Estimates for ideal, clean interfaces

With surrogate r2SCAN+rVV10, we obtain for cubic LaNi2(100) on a cubic LaZn(100) substrate a work of separation of 2.63 J/m². Calculations on a Co(0001) coating on PbO(001) with surrogate r2SCAN+rVV10 (remark: this method failed a lab check: a work of adhesion's change between two substrates) yield a work of separation of 1.04 J/m². Calculations on cubic Co(111) on a tetragonal Nb4O5(201) substrate with surrogate r2SCAN+rVV10 yield a work of separation of 2.76 J/m². Calculations on tetragonal CuAu(101) on a cubic Ta(110) substrate with surrogate r2SCAN+rVV10 yield a work of separation of 4.05 J/m². With surrogate r2SCAN+rVV10, we obtain for tetragonal Ta2Si(112) on a hexagonal InGaO3(10-12) substrate (remark: this method failed a lab check: work of separation) a work of separation of 2.84 J/m². Calculations on W(100) (Im-3m) on an orthorhombic AlInN2(010) [wurtzite (10-10)] substrate with surrogate r2SCAN+rVV10 (remark: this method failed a lab check: work of separation) yield a work of separation of 3.56 J/m². With surrogate r2SCAN+rVV10, we obtain for rhombohedral IrF3(10-11) on a tetragonal PtS(110) substrate a work of separation of 1.49 J/m². Calculations on monoclinic Ba2TiO4(010) on a hexagonal AlN(10-10) substrate with surrogate r2SCAN+rVV10 yield a work of separation of 1.28 J/m². Calculations on orthorhombic Ga(111) on a hexagonal Nb2GaC(0001) substrate with surrogate r2SCAN+rVV10 yield a work of separation of 3.78 J/m². With surrogate r2SCAN+rVV10, we obtain for P-62m SrP(10-10) on Ama2 Sr2SnS4(010) a work of separation of 0.98 J/m². Calculations on Cmcm CrB(010) on Pm-3m SrTiO3(110) with surrogate r2SCAN+rVV10 (remark: this method failed a lab check: work of separation) yield a work of separation of 1.87 J/m². Calculations on P63/mmc Nd(0001) on R-3m Ca2Pt3O8(0001) with surrogate r2SCAN+rVV10 (remark: this method failed a lab check: work of separation) yield a work of separation of 4.03 J/m².